{"compound": "(001)-oriented CoCaO3 surface", "space_group": "No. 63", "method": "ML-r²SCAN", "r2SCAN E_ad(CH3) [eV]": -0.66}
{"compound": "KTa16C8P4Se8", "space_group": "P3m1", "system": "(0001) surface", "method": "ML-r²SCAN", "r²SCAN adsorption energy of O [eV]": 2.15}
{"compound": "ThBe2", "space_group": "P6/mmm", "system": "(10-11) surface", "method": "an ML model of the study of adsorption in HSE06+D4 (starting from r2SCAN's structures)", "CO adsorption energy (HSE06+D4) [eV]": -2.45}
{"compound": "(111)-oriented Pd3IrSc4 surface", "space_group": "No. 123", "method": "ML-RPBE", "RPBE-calculated nitrogen adsorption energy ΔE_N* [eV]": -0.96}
{"compound": "(101)-oriented Pd5ScS surface", "space_group": "No. 123", "method": "ML-RPBE", "adsorption energy of CH3 calculated with the RPBE functional [eV]": 0.65}
{"compound": "(111)-oriented AlGaCr surface", "space_group": "No. 131", "method": "ML-BEEF-vdW, on RPBE's structures", "ΔE_ads of H* (DFT, BEEF-vdW) [eV]": -0.33}
{"compound": "(10-14)-oriented LaNaTe2 surface", "space_group": "No. 166", "method": "ML-r²SCAN", "r²SCAN adsorption energy of S [eV]": -0.05}
{"compound": "BiAsO4", "space_group": "Cmcm", "system": "(011) surface", "method": "ML-RPBE", "adsorption energy of OH calculated with the RPBE functional [eV]": 2.06}